# Estimates from a network trained on simulations for possibly hypothetical materials

ordered ZrPtGe₀.₅Si₀.₅Ir in P4̄m2
functional: ML-r2SCAN
interband ε_2 at 3 eV: 21

Ca₂PdZn₁₆ in R3m
functional: ML-r2SCAN
interband ε_2 at 3 eV: 12

NiGa5Si2 in P4/mmm
functional: ML-r2SCAN
interband ε_2 at 3 eV: 18

PdMn₇ in Fm3̄m
functional: ML-r2SCAN
interband ε_2 at 3 eV: 13

Ca₂V₂Zn₉In₃ in P4/mmm
functional: ML-r2SCAN
interband ε_2 at 3 eV: 17

SrCo₄Si₃ in P4/mmm
functional: ML-r2SCAN
interband ε_2 at 3 eV: 9

MgHfRhGa in F4̄3m
functional: ML-r2SCAN
interband ε_2 at 3 eV: 15

Ba₂Co₃NiP₄ in R3m
functional: ML-r2SCAN
interband ε_2 at 3 eV: 6.8

HfScSiSb₂Pd in I4/mmm
functional: ML-r2SCAN
interband ε_2 at 3 eV: 16

HfZr2 in P6/mmm
functional: ML-r2SCAN
interband ε_2 at 3 eV: 17

TiSn₄Mo in R3̄
functional: ML-r2SCAN
interband ε_2 at 3 eV: 23

Sc2MgYN in P4/mmm
functional: ML-r2SCAN
interband ε_2 at 3 eV: 10

CaPrY2Si2Ir17 in Cm
functional: ML-r2SCAN
interband ε_2 at 3 eV: 17

Ba₂PtSi₃ in Fmmm
functional: ML-r2SCAN
interband ε_2 at 3 eV: 10

Y2Rh2In3 in I4/mcm
functional: ML-r2SCAN
interband ε_2 at 3 eV: 13

Rh₂PdSn in I4/mmm
functional: ML-r2SCAN
interband ε_2 at 3 eV: 12